Machine-learning estimates, not calculations

Calculations on the Mo interstitial in charge state +6 in TiO2 (I41/amd) (anatase) with estimated r2SCAN yield a long-range migration barrier of 2.27 eV.
Calculations on an Al_Ga substitution next to Na replacing a Ga atom in zinc-blende GaSb with surrogate HSE06 yield an energy lowering upon pairing, Al_Ga(0) + Na_Ga(-2) → Al_Ga–Na_Ga(-2) of 0 eV.
Calculations on interstitial Li adjacent to an interstitial Ni atom in diamond-cubic Ge with ML-HSE06 yield an energy released by the reaction Li_i(+1) + Ni_i(0) → Li_i–Ni_i(+1) of 0.11 eV.
Calculations on interstitial H next to interstitial H in bixbyite In2O3 with estimated HSE06 yield a complex binding energy for total charge +2 of -0.28 eV.
With estimated r2SCAN, we obtain for the Te interstitial in the +2 charge state in Si3N4 (P63/m) (β-phase) an activation energy for migration of 0.21 eV.
With ML-predicted HSE06, we obtain for an interstitial K atom with an extra H atom between lattice sites as its nearest neighbour in zinc-blende SiGe (an ordered alloy) (remark: shallow levels aren't counted) an energy of the +2/0 transition above the valence band top of 0.08 eV.
Calculations on the 1NN complex of the As-on-N substitution with La at a site normally held by B in bulk hexagonal BN with ML-HSE06 (remark: shallow levels aren't counted) yield a E(+3/+2) − E_VBM of 0.34 eV.
Calculations on a single Sc atom replacing C paired with substitutional Ge on the Si site at nearest-neighbour distance in 4H-SiC (P63mc) with surrogate HSE06 yield an energy lowering upon pairing, Ge_Si(0) + Sc_C(+2) → Ge_Si–Sc_C(+2) of 0.26 eV.
With surrogate HSE06, we obtain for sulfur on the nitrogen site next to a fluorine interstitial in wurtzite GaN a neutral binding energy of 3.19 eV.
Calculations on Be on La's site next to Cd on La's site in hexagonal La2O3 (P-3m1) with surrogate HSE06 yield a binding energy (positive if they attract) (Be_La(+1) + Cd_La(+1) → Be_La–Cd_La(+2)) of 0.91 eV.
Calculations on the first-neighbour pair formed by the Sc-on-Hf substitution and B at a site normally held by Hf in hafnon (HfSiO4) with estimated HSE06 yield an energy released by the reaction B_Hf(+1) + Sc_Hf(-1) → B_Hf–Sc_Hf(0) of 0.82 eV.
With ML-HSE06, we obtain for Re_Zr bound to a nearest-neighbour Zr vacancy, q = -1 in ZrO2 (P21/c) (monoclinic) an activation energy for migration of 3.33 eV.
Calculations on the +1 state of Bi_i in zinc-blende CdTe with estimated r2SCAN yield a long-range migration barrier of 0.78 eV.
With estimated HSE06, we obtain for interstitially diffusing Ru in the +2 charge state in Y3Al5O12 (Ia-3d) (garnet) a diffusion barrier of 1.57 eV.
With estimated HSE06, we obtain for the Ga_Y-Sr_Y pair in bixbyite Y2O3 a binding energy of the pair in charge state +1 of 0.81 eV.
With ML-estimated HSE06, we obtain for Ti occupying one Al site with a single Nb atom replacing Al as its nearest neighbour in wurtzite AlN an energy lowering upon pairing, Nb_Al(+1) + Ti_Al(+1) → Nb_Al–Ti_Al(+2) of -0.23 eV.
Calculations on Na on the Ga sublattice and a vacant Ga site on neighbouring sites in β-Ga2O3 with ML-HSE06 (remark: shallow levels aren't counted) yield a E(-4/-5) − E_VBM of 2.88 eV.
Calculations on the +2 state of the C_O–V_O complex in GeO2 (α-quartz) with ML-estimated r2SCAN yield a long-range migration barrier of 2.85 eV.
Calculations on a Ni interstitial beside a N atom occupying an O site in θ-Al2O3 with ML-HSE06 (remark: shallow levels aren't counted) yield a E(+3/+2) − E_VBM of 0.2 eV.
Calculations on a nearest-neighbor pair of interstitial Fe and Pd at a Si site in diamond cubic Si (Fd-3m) with ML-HSE06 yield a binding energy of the +1 complex of 0.71 eV.
Calculations on the Al_Si-Cd_Si pair in orthorhombic Si2N2O with ML-predicted HSE06 yield a binding energy (positive if they attract) (Al_Si(-1) + Cd_Si(-2) → Al_Si–Cd_Si(-3)) of -1.48 eV.
Calculations on a complex of Al at a Cu site and interstitial N in cuprite Cu2O with ML-predicted HSE06 (remark: shallow levels aren't counted) yield a ε(+1/0) referenced to the valence band edge of 1.43 eV.
With ML-predicted r2SCAN, we obtain for beryllium hopping via vacancies in ZnS (F-43m) (zinc-blende, on Zn's site, paired with a vacancy of Zn, charge -2) a hopping barrier for long-range diffusion of 1.55 eV.
With ML-predicted HSE06, we obtain for N on O's site next to P on Sn's site in rutile SnO2 (remark: shallow levels aren't counted) a +1/0 level relative to the VBM of 1.93 eV.